monoclinic Ca4Y2Ag5Au in C2/m / ML-r²SCAN / figure of merit ρλ along the optimal transport axis: 16.7 ×10⁻¹⁶ Ω m²
hexagonal PbSb2 in P-6m2 / ML-r2SCAN+rVV10 / figure of merit ρλ along the optimal transport axis: 12.1 ×10⁻¹⁶ Ω m²
monoclinic Pd5Te3 in C2 / ML-r²SCAN / figure of merit ρλ along the optimal transport axis: 17.5 ×10⁻¹⁶ Ω m²
SrPtMgLi5 in Imm2 / ML-r²SCAN / figure of merit ρλ along the optimal transport axis: 13.4 ×10⁻¹⁶ Ω m²
tetragonal Ca2Rh3PdNi4 in P-4m2 / ML-r²SCAN / figure of merit ρλ along the optimal transport axis: 11.8 ×10⁻¹⁶ Ω m²
orthorhombic Hf4Ga3Sn in Pmm2 / ML-r²SCAN / figure of merit ρλ along the optimal transport axis: 10.4 ×10⁻¹⁶ Ω m²
trigonal Th3TiN2Te2 in P3m1 / ML-r²SCAN / figure of merit ρλ along the optimal transport axis: 29.8 ×10⁻¹⁶ Ω m²
rhombohedral NdGd2MgAl2Ag in R3m / ML-r²SCAN / figure of merit ρλ along the optimal transport axis: 29.3 ×10⁻¹⁶ Ω m²
triclinic Tb2Ir5Rh5 in P1 / ML-r²SCAN / figure of merit ρλ along the optimal transport axis: 10.6 ×10⁻¹⁶ Ω m²
orthorhombic ScRuSn2 in Cmcm / ML-r²SCAN / figure of merit ρλ along the optimal transport axis: 17.0 ×10⁻¹⁶ Ω m²
hexagonal YAg2In in P63/mmc / ML-r²SCAN / figure of merit ρλ along the optimal transport axis: 13.1 ×10⁻¹⁶ Ω m²
tetragonal Y2NiGe2 in P4/mbm / ML-r²SCAN / figure of merit ρλ along the optimal transport axis: 23.6 ×10⁻¹⁶ Ω m²
orthorhombic Sc2Ru3 in Cmce / ML-r²SCAN / figure of merit ρλ along the optimal transport axis: 10.8 ×10⁻¹⁶ Ω m²
rhombohedral Mg8Pd4Pt3Au in R-3m / ML-r²SCAN / figure of merit ρλ along the optimal transport axis: 10.5 ×10⁻¹⁶ Ω m²
rhombohedral ScHf2Rh4Zn in R-3m / ML-r²SCAN / figure of merit ρλ along the optimal transport axis: 12.5 ×10⁻¹⁶ Ω m²
YPd7Pt4 in P-1 / ML-r²SCAN / figure of merit ρλ along the optimal transport axis: 9.8 ×10⁻¹⁶ Ω m²